Machine-learning estimates for known or invented materials

When a pair of Cu_Co and Co_Cu antisite defects in tetragonal Co4 Cu1 P1 (space group P4/mcc) (charge: 0) is calculated with ML-DFT (r2SCAN), the close anti-site pair energy is -0.05 eV.
When a pair of Sn_Rh and Rh_Sn antisite defects in rhombohedral Rh7 Sn2 Sr3 (space group R-3m) (charge: 0) is calculated with ML-DFT (r2SCAN), the close anti-site pair energy is 1.14 eV.
When a pair of Ge_Lu and Lu_Ge antisite defects in monoclinic Ge1 Lu2 O5 (space group C2/c) (charge: 0) is calculated with ML-DFT (r2SCAN), the close anti-site pair energy is 3.18 eV.
When Ir and Rh on each other's sites in V6Rh5Ir (space group Immm) (charge: 0) is calculated with ML-DFT (r2SCAN), the close anti-site pair energy is -0.01 eV.